Surrogate-model predictions

compound  case  method  pair binding energy (Cr_i(+3) + Na_i(+1) → Cr_i–Na_i(+4)) [eV]
cubic In2O3  interstitial Cr next to interstitial Na  ML-estimated HSE06  -0.91